Estimates for ideal, clean interfaces

trichromium silicide (100) [Pm3̄n]/xenon (110) [Fm3̄m] interface / ML-r²SCAN+rVV10 (remark: this method failed a lab check: work of separation) / work of separation (WoS): 0.31 J/m²
AuZn (110) [Pm3̄m]/carbon (0001) [P6₃/mmc] interface / ML-r²SCAN+rVV10 / work of separation (WoS): 0.44 J/m²
zinc selenide (110) [F4̄3m]/rubidium hexachlorotellurate (110) [Fm3̄m] interface / ML-r²SCAN+rVV10 / work of separation (WoS): 0.35 J/m²
NaInSe₂ (101̄4) [R3̄m]/zirconia (001) [P4₂/nmc] interface / ML-r²SCAN+rVV10 / work of separation (WoS): 0.5 J/m²